| Crystal | Method | Remark | Result |
|---|---|---|---|
| a-Pr0.7Ba0.3O0.82N0.35/GaP gate stack | ML-r2SCAN with hybrid band edges | a learned potential made the glass; this method failed a lab check; 4f levels left out | conduction band offset (CBO, Pr0.7Ba0.3O0.82N0.35 relative to GaP) 0.14 eV |
| a-SiZrO4/InAlAs2 gate stack | ML-r2SCAN with hybrid band edges | a learned potential made the glass; this method failed a lab check | conduction band offset (CBO, SiZrO4 relative to InAlAs2) 2.09 eV |
| a-P0.7La0.3O2.2/4H-SiC gate stack | ML-r2SCAN with hybrid band edges | a learned potential made the glass; this method failed a lab check | conduction band offset (CBO, P0.7La0.3O2.2 relative to 4H-SiC) 3.81 eV |
| a-Ga0.9Nb0.1O1.37N0.15/4H-SiC gate stack | ML-r2SCAN with hybrid band edges | a learned potential made the glass; this method failed a lab check | conduction band offset (CBO, Ga0.9Nb0.1O1.37N0.15 relative to 4H-SiC) -0.76 eV |
| amorphous Hf0.6Al0.4O1.54N0.17 on 4H-SiC | ML-r2SCAN with hybrid band edges | a learned potential made the glass; this method failed a lab check | conduction band offset (CBO, Hf0.6Al0.4O1.54N0.17 relative to 4H-SiC) 0.81 eV |
| a-PScO4/4H-SiC gate stack | ML-r2SCAN with hybrid band edges | a learned potential made the glass; this method failed a lab check | conduction band offset (CBO, PScO4 relative to 4H-SiC) 2.59 eV |
| amorphous Sc0.8Pr0.2O1.5 on SiGe3 | ML-r2SCAN with hybrid band edges | a learned potential made the glass; this method failed a lab check; 4f levels left out | conduction band offset (CBO, Sc0.8Pr0.2O1.5 relative to SiGe3) 2.41 eV |
| a-Sn0.8B0.2O1.38N0.35/Ge gate stack | ML-r2SCAN with hybrid band edges | a learned potential made the glass; this method failed a lab check | conduction band offset (CBO, Sn0.8B0.2O1.38N0.35 relative to Ge) 0.34 eV |
| amorphous Ga0.7Mg0.3O1.35 on monolayer WSe2 | ML-r2SCAN with hybrid band edges | a learned potential made the glass; this method failed a lab check | conduction band offset (CBO, Ga0.7Mg0.3O1.35 relative to WSe2) 0.24 eV |
| a-Y0.8Al0.2O1.5/monolayer MoS2 gate stack | ML-r2SCAN with hybrid band edges | a learned potential made the glass; this method failed a lab check | conduction band offset (CBO, Y0.8Al0.2O1.5 relative to MoS2) 3.45 eV |
| a-Y0.7Zr0.3O1.2As0.3/4H-SiC gate stack | ML-r2SCAN with hybrid band edges | a learned potential made the glass; this method failed a lab check | conduction band offset (CBO, Y0.7Zr0.3O1.2As0.3 relative to 4H-SiC) -0.04 eV |
| a-Al0.6La0.4O1.5/GaN gate stack | ML-r2SCAN with hybrid band edges | a learned potential made the glass; this method failed a lab check | conduction band offset (CBO, Al0.6La0.4O1.5 relative to GaN) 2.17 eV |
| amorphous AlNdO3 on monolayer WSe2 | ML-r2SCAN with hybrid band edges | a learned potential made the glass; this method failed a lab check; 4f levels left out | conduction band offset (CBO, AlNdO3 relative to WSe2) 2.48 eV |
| amorphous Hf0.6B0.4O1.8 on GaN | ML-r2SCAN with hybrid band edges | a learned potential made the glass; this method failed a lab check | conduction band offset (CBO, Hf0.6B0.4O1.8 relative to GaN) 2.59 eV |
| a-Tm0.6Mg0.4O1.3/4H-SiC gate stack | ML-r2SCAN with hybrid band edges | a learned potential made the glass; this method failed a lab check; 4f levels left out | conduction band offset (CBO, Tm0.6Mg0.4O1.3 relative to 4H-SiC) 0.04 eV |
| a-RhLaO3/GaN gate stack | ML-r2SCAN with hybrid band edges | a learned potential made the glass; this method failed a lab check | conduction band offset (CBO, RhLaO3 relative to GaN) 0.84 eV |
| a-La0.8Ta0.2O1.7/monolayer MoS2 gate stack | ML-r2SCAN with hybrid band edges | a learned potential made the glass; this method failed a lab check | conduction band offset (CBO, La0.8Ta0.2O1.7 relative to MoS2) 3.62 eV |
| a-TbTaO4/GaN gate stack | ML-r2SCAN with hybrid band edges | a learned potential made the glass; this method failed a lab check; 4f levels left out | conduction band offset (CBO, TbTaO4 relative to GaN) 1.60 eV |
| a-Ge0.9Si0.1O2/GaN gate stack | ML-r2SCAN with hybrid band edges | a learned potential made the glass; this method failed a lab check | conduction band offset (CBO, Ge0.9Si0.1O2 relative to GaN) 1.14 eV |
| amorphous Hf0.7Ti0.3O2 on monolayer MoSe2 | ML-r2SCAN with hybrid band edges | a learned potential made the glass; this method failed a lab check | conduction band offset (CBO, Hf0.7Ti0.3O2 relative to MoSe2) 1.11 eV |
| a-Sc0.8Hf0.2O1.6/GaSb gate stack | ML-r2SCAN with hybrid band edges | a learned potential made the glass; this method failed a lab check | conduction band offset (CBO, Sc0.8Hf0.2O1.6 relative to GaSb) 2.27 eV |
| amorphous Al0.9Si0.1O1.55 on monolayer MoS2 | ML-r2SCAN with hybrid band edges | a learned potential made the glass; this method failed a lab check | conduction band offset (CBO, Al0.9Si0.1O1.55 relative to MoS2) 2.25 eV |
| a-B0.5Si0.5O0.7N0.7/Si3Ge gate stack | ML-r2SCAN with hybrid band edges | a learned potential made the glass; this method failed a lab check | conduction band offset (CBO, B0.5Si0.5O0.7N0.7 relative to Si3Ge) 3.14 eV |
| a-Si0.9P0.1O1.19N0.51/GaN gate stack | ML-r2SCAN with hybrid band edges | a learned potential made the glass; this method failed a lab check | conduction band offset (CBO, Si0.9P0.1O1.19N0.51 relative to GaN) 3.49 eV |